# Values estimated by a neural network (not simulated directly)

compound & symmetry & functional & remark & result \\
\hline
amorphous Sb48Se31Te21 & - & ML-r2SCAN+rVV10 & a learned potential made the glass & per-atom formation energy -0.06 eV/atom \\
InxAl1−xP (x = 0.125)/AlAs heterojunction on GaAs(001) & - & ML-HSE06+SOC & this method failed a lab check & conduction band offset (AlAs relative to In0.125Al0.875P) 0.31 eV \\
Rh6Cu10Ga5Zr7 & Pm, No. 6 & ML-DFT (r2SCAN) & - & ħω_p 2.49 eV \\
Pm-3m SrTiO3(100) on P63/mmc InSe(0001) & - & ML-r2SCAN+rVV10 with HSE06 band edges & - & valence band offset (SrTiO3 relative to InSe) -1.01 eV \\